Surrogate-model predictions

formula; functional; remark; work of separation [J/m²]
film of SbI3(10-11) (R-3) on Ba2ZnBi2(010) (Ibam); estimated r2SCAN+rVV10; -; 0.52
film of Ag2SeO4(011) (Fddd) on AlAs(110) (F-43m); estimated r2SCAN+rVV10; -; 1.72
film of HfN(100) (Fm-3m) on Ga2Te5(101) (I4/m); estimated r2SCAN+rVV10; this method failed a lab check: work of separation; 1.39
film of Pr2O2Te(101) (I4/mmm) on TiO2(110) (P4_2/mnm); estimated r2SCAN+rVV10; -; 0.98
film of V2B3(010) (Cmcm) on Nb4N5(001) (I4/m); estimated r2SCAN+rVV10; -; 5.73
film of MoP(10-10) (P-6m2) on VB(010) (Cmcm); estimated r2SCAN+rVV10; -; 4.26
film of Pt2Si(100) (I4/mmm) on PtS(110) (P4_2/mmc); estimated r2SCAN+rVV10; this method failed a lab check: work of separation; 1.86
film of PrPt2(100) (Fd-3m) on NbP(103) (I4_1md); estimated r2SCAN+rVV10; -; 2.77
film of Zr3AlN(010) (Cmcm) on PbSe(100) (Fm-3m); estimated r2SCAN+rVV10; this method failed a lab check: work of separation; 2.65
P63/mmc NbSe2(0001) on P6/mmm HfB2(0001); estimated r2SCAN+rVV10; -; 2.94
Pnma Ca3SiO(001) on P42/mnm SnO2(100); estimated r2SCAN+rVV10; -; 1.87
film of Zr3AlN(001) (Cmcm) on MgBe2N2(0001) (P-3m1); estimated r2SCAN+rVV10; this method failed a lab check: work of separation; 1.12
film of Cu(100) (Fm-3m) on VB(001) (Cmcm); estimated r2SCAN+rVV10; -; 3.8
film of Co(0001) on BaF2(110); estimated r2SCAN+rVV10; this method failed a lab check: a work of adhesion's change between two substrates; 0.44
film of MoTe2(001) (P2_1/m) on YAg(110) (Pm-3m); estimated r2SCAN+rVV10; -; 1.46
film of Ti2O(10-10) (P-3m1) on Cu(110) (Fm-3m); estimated r2SCAN+rVV10; -; 3.97
film of YZn(110) (Pm-3m) on TbZn(111) (Pm-3m); estimated r2SCAN+rVV10; -; 2.34
film of Co(0001) on C49-type TiSi2(111); estimated r2SCAN+rVV10; this method has passed no lab check, and failed one on pairs that react; 3.88
film of Pd(100) (Fm-3m) on Fe(100) (Im-3m); estimated r2SCAN+rVV10; -; 4.88
film of TaAs(001) (I4_1md) on ErAuSn(110) (F-43m); estimated r2SCAN+rVV10; this method failed a lab check: work of separation; 3.1
film of ScCl3(0001) (R-3) on Bi2Se3(0001) (R-3m); estimated r2SCAN+rVV10; -; 0.16
film of TiRu(110) (Pm-3m) on PdTe(0001) (P6_3/mmc); estimated r2SCAN+rVV10; -; 3.26
film of PtTe(0001) (R-3m) on InS(010) (Pnnm); estimated r2SCAN+rVV10; this method failed a lab check: work of separation; 0.36
film of LaYO3(110) (Pnma) on InSe(0001) (P6_3/mmc); estimated r2SCAN+rVV10; -; 0.29